Predictions of a model fitted to DFT for real and hypothetical materials (not calculations)

cubic YRh (space group Pm-3m), neutral rhodium vacancy, under rhodium-rich conditions by ML-DFT-r2SCAN => defect formation enthalpy ΔH_f 1.6 eV
Tl2AgRu3O10 (space group Immm), neutral O vacancy, O-rich by ML-DFT-r2SCAN => defect formation enthalpy ΔH_f 0.8 eV
Hf2CoAs (space group P21/m), neutral Hf vacancy, Hf-rich by ML-r2SCAN+rVV10 => defect formation enthalpy ΔH_f 3.3 eV
orthorhombic NdHoSiO4Te (space group Pbcm), neutral oxygen vacancy, under oxygen-rich conditions by ML-DFT-r2SCAN => defect formation enthalpy ΔH_f 6.0 eV
GaMoO3 (space group P21/m), neutral Mo vacancy, Mo-rich by ML-r2SCAN+U => defect formation enthalpy ΔH_f 3.2 eV
cubic LiPtBi (space group F-43m), neutral platinum vacancy, under platinum-rich conditions by ML-DFT-r2SCAN => defect formation enthalpy ΔH_f 0.8 eV
Zr7TiO16 (space group P1), neutral Ti vacancy, Ti-rich by ML-DFT-r2SCAN => defect formation enthalpy ΔH_f 14.2 eV
tetragonal BiTh2N2 (space group I4/mmm), neutral thorium vacancy, under thorium-rich conditions by ML-DFT-r2SCAN => defect formation enthalpy ΔH_f 7.5 eV
Ti4GaSi3 (space group P63/mmc), neutral Ga vacancy, Ga-rich by ML-DFT-r2SCAN => defect formation enthalpy ΔH_f 2.2 eV
orthorhombic BiMg2VO6 (space group Cmcm), neutral oxygen vacancy, under oxygen-rich conditions by ML-DFT-r2SCAN => defect formation enthalpy ΔH_f 4.7 eV
tetragonal CaAu2Sn2 (space group P4/nmm), neutral gold vacancy, under gold-rich conditions by ML-DFT-r2SCAN => defect formation enthalpy ΔH_f 0.6 eV
cubic NiZn (space group Pm-3m), neutral zinc vacancy, under zinc-rich conditions by ML-DFT-r2SCAN => defect formation enthalpy ΔH_f 1.7 eV